Estimates, from a fitted model

Columns: ML-estimated band gap energy [electron volts]; ML-estimated Debye temperature θ_D [kelvins]; ML-estimated thermal conductivity [W m⁻¹ K⁻¹]
SmHg3P3: 0.57 200 1.7
Cs2ZnGe3Te4S4: 1.80 160 0.66
AgScGeS4: 2.09 270 1.0
K0.8Cs0.2Fe2Mo2O10H3: 2.04 320 1.7
RbEuCl3: 3.05 180 1.1
RbCuBr3: 1.73 140 0.66
Cs2In(AsS3)2: 2.40 170 0.69
Tl7Cr3IO15: 2.37 200 1.2
Rb2KBiCl6: 3.28 160 0.51
BrSTm (P4/nmm): 3.78 190 2.7
Pr0.3Er0.7PO4: 7.74 480 3.8
Na3KNb2Se12: 1.69 180 0.9
KPrSiSe4: 2.70 190 0.9
Rb2Hg6Te6.95Se0.05: 0.71 120 0.34
EuSnS3: 1.35 250 1.2
In2Mo3O12: 3.91 270 3.6
LaHS: 2.41 360 3.1
Tl9.9Cs0.1Hg3Cl16: 3.18 120 0.30
RbDySe2: 3.05 220 2.1
In8Te7S5: 1.51 170 1.0
CuMn0.6Sc0.4Se2: 1.02 220 1.3
BiAgOTe: 0.54 180 0.61
SrY2CuO5: 2.29 450 2.8
MgZnGe0.2Si1.8P4: 2.13 450 12
Ba3Sn0.1Bi2.9Se8: 0.87 180 0.54
K2Sc2S5O14: 5.39 330 2.4
Zn0.82Cd0.18Te: 2.09 210 3.4
Ba0.04Y2.96ReO8: 2.04 450 2.4
Ga0.71In0.29As0.81P0.19: 1.38 310 5.6
GeK2Se4Sr (R3c, No. 161): 2.74 190 0.9
NaAuSe2O8: 2.60 240 2.3
Li0.475K0.025GePb1.75S4: 2.04 200 0.66